Values estimated by a neural network for real and hypothetical materials (not simulated directly):

Q: What does ML-r²SCAN+rVV10 give for glassy Zr-Sb-In-S (28 at.% Sb, 24 at.% In and 18 at.% S, balance Zr) (remark: a learned potential made the glass)?
A: The tensile modulus is 54 GPa.

Task: estimate the ML-r²SCAN+rVV10 result for glassy lanthanum indium lead oxide (La0.63In0.33Pb0.04O1.48) (remark: a learned potential made the glass).
Answer: tensile modulus 78 GPa

Q: What does ML-r²SCAN+rVV10 give for glassy Sn-Se (48 at.% Se, balance Sn) (remark: a learned potential made the glass)?
A: The tensile modulus is 28.1 GPa.

Task: estimate the ML-r²SCAN+rVV10 result for glassy lanthanum zirconium aluminum tantalum oxide (La0.35Zr0.32Al0.22Ta0.11O1.77) (remark: a learned potential made the glass).
Answer: tensile modulus 106 GPa

Q: What does ML-r²SCAN+rVV10 give for glassy Se-As-Sn (33 at.% As and 21 at.% Sn, balance Se) (remark: a learned potential made the glass)?
A: The tensile modulus is 21.8 GPa.

Q: What does ML-r²SCAN give for amorphous Co75Pt21Si4 (remark: a learned potential made the glass; the modulus is about 15% above a fully relaxed glass's)?
A: The tensile modulus is 143 GPa.

Q: What does ML-r²SCAN+rVV10 give for amorphous Sb64Se36 (remark: a learned potential made the glass)?
A: The tensile modulus is 26.1 GPa.

Task: estimate the ML-r²SCAN+rVV10 result for glassy SiAs3Se (remark: a learned potential made the glass).
Answer: tensile modulus 25.0 GPa

Task: estimate the ML-r²SCAN+rVV10 result for glassy Sb-Se-In (44 at.% Se and 11 at.% In, balance Sb) (remark: a learned potential made the glass).
Answer: tensile modulus 27.2 GPa

Task: estimate the ML-r²SCAN+rVV10 result for glassy niobium zirconium oxide (Nb0.52Zr0.48O2.26) (remark: a learned potential made the glass).
Answer: tensile modulus 101 GPa

Q: What does ML-r²SCAN+rVV10 give for amorphous Al54Lu36Si10 oxynitride with 12% N (remark: a learned potential made the glass)?
A: The tensile modulus is 131 GPa.

Q: What does ML-r²SCAN+rVV10 give for glassy Si-Ge-H-O (31 at.% Ge, 10 at.% H and 3 at.% O, balance Si, mass density 1.671 g cm⁻³) (remark: a learned potential made the glass)?
A: The tensile modulus is 62 GPa.

Task: estimate the ML-r²SCAN result for melt-quenched amorphous Co-Si-Zr (30 at.% Si and 16 at.% Zr, balance Co) (remark: a learned potential made the glass; the modulus is about 15% above a fully relaxed glass's).
Answer: tensile modulus 172 GPa

Task: estimate the ML-r²SCAN+rVV10 result for amorphous As62P22W16 oxide (remark: a learned potential made the glass).
Answer: tensile modulus 45.2 GPa

Task: estimate the ML-r²SCAN result for glassy B-Zr-Ti (34 at.% Zr and 25 at.% Ti, balance B) (remark: a learned potential made the glass; the modulus is about 15% above a fully relaxed glass's).
Answer: tensile modulus 156 GPa

Q: What does ML-r²SCAN+rVV10 give for amorphous Sn36Se31Hf25Ga8 oxide (remark: a learned potential made the glass)?
A: The tensile modulus is 88 GPa.

Task: estimate the ML-r²SCAN+rVV10 result for glassy Si0.343C0.457N0.2:H (30 at.% H, mass density 2.249 g cm⁻³) (remark: a learned potential made the glass).
Answer: tensile modulus 147 GPa

Task: estimate the ML-r²SCAN+rVV10 result for glassy zinc germanium silicon oxide (Zn0.62Ge0.25Si0.13O1.38) (remark: a learned potential made the glass).
Answer: tensile modulus 81 GPa

Task: estimate the ML-r²SCAN+rVV10 result for glassy gallium hafnium zirconium oxide (Ga0.65Hf0.24Zr0.11O1.675) (remark: a learned potential made the glass).
Answer: tensile modulus 123 GPa

Q: What does ML-r²SCAN+rVV10 give for glassy Te-Al-Se (34 at.% Al and 23 at.% Se, balance Te) (remark: a learned potential made the glass)?
A: The tensile modulus is 27.1 GPa.

Task: estimate the ML-r²SCAN+rVV10 result for amorphous Ge56Hf44 oxide (remark: a learned potential made the glass).
Answer: tensile modulus 89 GPa

Q: What does ML-r²SCAN give for melt-quenched amorphous Cr-Zr-P (21 at.% Zr and 5 at.% P, balance Cr) (remark: a learned potential made the glass; the modulus is about 15% above a fully relaxed glass's)?
A: The tensile modulus is 99 GPa.

Task: estimate the ML-r²SCAN result for melt-quenched amorphous W-Al (34 at.% Al, balance W) (remark: a learned potential made the glass; the modulus is about 15% above a fully relaxed glass's).
Answer: tensile modulus 202 GPa

Task: estimate the ML-r²SCAN+rVV10 result for glassy SiAlZrBON (23.6 at.% Si, 8.5 at.% Al, 2.6 at.% Zr, 2.2 at.% B, 53.1 at.% O and 10.1 at.% N) (remark: a learned potential made the glass).
Answer: tensile modulus 98 GPa